Estimates, from a fitted model

# ML-estimated Young's modulus E [GPa]; ML-estimated melting temperature [K]
titanium tungsten carbide Ti0.88W0.12C: 485 3108
Sc1.22Yb0.78Si2O7: 202 2155
tantalum nickel silicide Ta4NiSi3: 317 2397
TbV2 intermetallic (space group Fd-3m, no. 227): 56 1475
zinc indium oxide Zn0.2In1.8O3: 164 1939
Pb0.33Bi0.67 intermetallic: 31.1 529
NaNi8: 178 1489
Rh0.21Pb0.79: 51 732
Gd0.198Ta0.132Fe0.335Al0.335: 163 1596
Fe3Si0.84P0.16: 202 1490
Si2V3C4N: 383 2133
divanadium hydride (V2H): 174 1601
titanium vanadium carbide Ti0.07V0.93C: 446 2799
samarium thulium oxide Sm2Tm4O9: 181 2533
HfZrTiNbVO5: 231 2181
CuPt(VO4)2 (space group C2/c, no. 15): 88 1286
Pr3Pt2B2N3: 188 1941
TeMn12: 151 1496
praseodymium boride PrB66: 405 2354
lanthanum copper arsenide LaCuAs2: 100 1473
titanium manganese tin carbide Ti1.9Mn0.1SnC: 209 2042
Nb0.7Mn2.3 intermetallic: 212 1681
PN: 138 907
Pt3.91Ga2.09 intermetallic: 157 1385
Mn2.59Ta0.41 intermetallic: 215 1642
FeLiSi: 130 1281
CrNbO3.9S0.1: 248 2025
Ti6AlGeC4 (space group P63/mmc): 311 2478
yttrium germanide Y2Ge: 112 2163
tantalum niobium carbide Ta0.85Nb0.15C: 512 3865
rubidium gallium sulfide RbGaS3: 27.8 871
Hf3GaOBi: 153 1799